ML estimates for real and hypothetical materials (not calculations).

formula  symmetry  case  method  remark  result
Pt2RuY5  P6mm, No. 183  -  ML-r2SCAN  -  K_0 76 GPa
Sn2Ge3O5  C2/m  -  ML-r²SCAN+D4  -  modulus of rigidity (G) 19.2 GPa
77.3TiO2-10.5La2O3-12.2BaO glass (mol%)  -  -  ML-r²SCAN with HSE06's shift  a learned potential made the glass; this method failed a lab check  predicted optical band gap (Tauc) 4.31 eV
Ga2Li2As3PO14  P2_1, No. 4  -  ML-r²SCAN+U  without LO-TO splitting  highest-frequency Γ mode without LO–TO splitting 1124 cm⁻¹
Ni5CuRu6  Immm  -  ML-r2SCAN  -  formation energy 0.16 eV per atom
Na2IF  I4_1/amd, No. 141  lithium on the sodium site  ML-HSE06  further charges may be stable  (−/0) CTL above the VBM 4.69 eV
VRhGa2  P-3m1  -  ML-r²SCAN, quasi-harmonic to first order  -  α_V/3 at 300 K (r2SCAN) 11.6 ×10⁻⁶ K⁻¹
Sc4PtCu2Ga  R-3m  -  ML-r2SCAN  -  predicted band-gap energy 0.00 eV
Fm-3m TaN(100)/Cc Cu2SiS3(010) interface  -  -  ML-r²SCAN+rVV10 with HSE06 band edges  this method failed a lab check  n-SBH 1.46 eV
Cu2CdMn3O8  P4332  -  ML-r²SCAN+rVV10  -  effective mass of holes 3.4 mₑ
75.8ZnO-12.4Ga2O3-11.8In2O3 glass (mol%)  -  -  ML-r2SCAN  a learned potential made the glass  total dielectric constant (electronic + ionic) 13.1
Pt5ZrSe  P4/mmm, No. 123  -  ML-r2SCAN  -  formation energy -0.62 eV per atom
HgSbAsO6  P-31c  -  ML-r2SCAN  -  effective mass of holes 1.61 mₑ
ZnS(001)–TiSi interface  -  -  ML-r2SCAN  -  specific interface energy γ_i 0.27 J m-2
Ca6Hf2Ir4Pd  P21/m  -  ML-r2SCAN  -  ω_p 2.34 eV
Sn in the Mo matrix (T = 850 K)  -  -  ML-r2SCAN  -  intergranular segregation free energy -0.89 eV
Fddd TiSi2(111)/I-42d MgGeP2(001) interface  -  -  ML-r²SCAN+rVV10 with HSE06 band edges  this method failed a lab check  n-SBH 1.12 eV
SiGe(100)–YIn3 interface  -  -  ML-r²SCAN with HSE06 band edges  this method failed a lab check  n-SBH 0.34 eV
Ir2Dy2Fe  Immm, No. 71  -  ML-r2SCAN  -  K_0 138 GPa
Pd3Sn2Si  P21/c  (011) surface  ML-RPBE  -  DFT-RPBE adsorption energy E_ads of C 3.76 eV
Ti4InN5 (21-30) surface  P-31m, No. 162  -  ML-r2SCAN  -  electron work function 3.25 eV
C17H14ClN3O4  Cmcm  -  ML-r²SCAN+rVV10  -  effective mass of holes 7.3 mₑ
Sr3Hf3O12B2 (0001) surface  P-62m, No. 189  -  ML-r2SCAN  -  ionization energy 5.18 eV
CdCs4OCl4 (312) surface  P4_2/m, No. 84  -  ML-r2SCAN  -  surface energy per unit area 0.16 J m-2